formula  symmetry  system  theory  E$_{surf}$ [J m⁻²]
CsRbNa$_2$Ca$_8$Ge$_2$P$_4$ (0001) surface  P-6m2  -  ML-DFT (r2SCAN)  0.19
Sc₂GaCSe(0001)  R3m  -  ML-DFT (PBEsol)  0.98
CeTe2Br2  C2/m  (11-2) surface  ML-r2SCAN+rVV10  0.24
HfPd8  I4122  (321) surface  ML-DFT (r2SCAN)  1.77
Cs2Li6HfTe6  R-3  (10-11) surface  ML-DFT (r2SCAN)  0.24
AlCr$_2$Ga$_{18}$Se$_7$ (110) surface  Fd-3m  -  ML-DFT (r2SCAN)  0.48
Sr6Sc3Ge6Bi4  Imm2  (010) surface  ML-r2SCAN+rVV10  0.65
ZrO(NO$_2$)$_2$ (011) surface  P2$_1$/m  -  ML-r2SCAN+rVV10  0.33